Surrogate-model predictions

## Pna21 CdP2(100) on 4H SiC(11-20)
ML-r2SCAN+rVV10 results
work of separation: 1.19 J/m²

## SiC(100) (F-43m) with a ZnIn2Te4(100) overlayer
ML-r2SCAN+rVV10 results
work of separation: 2.48 J/m²

## Fm-3m K2SnCl6(100) on I-42m Zr3GeO8(001)
ML-r2SCAN+rVV10 results
work of separation: 0.31 J/m²

## Si(110) with a Fe3Al2Si4(021) overlayer
ML-r2SCAN+rVV10 results
remark: this method failed a lab check: work of separation
work of separation: 2.65 J/m²

## Fm-3m Co2MnSi(110) on P21/m Bi2In4S9(100)
ML-r2SCAN+rVV10 results
remark: this method failed a lab check: work of separation
work of separation: 1.19 J/m²

## I4/mcm W2B(001) on Fm-3m TmN(100)
ML-r2SCAN+rVV10 results
remark: this method failed a lab check: work of separation
work of separation: 3.26 J/m²

## HfGeO4(112) with a Th(111) overlayer
ML-r2SCAN+rVV10 results
remark: this method failed a lab check: work of separation
work of separation: 3.05 J/m²

## interface between Sr(111) and CeO2(111)
ML-r2SCAN+rVV10 results
remark: this method failed a lab check: a work of adhesion's change between two substrates
work of separation: 1.94 J/m²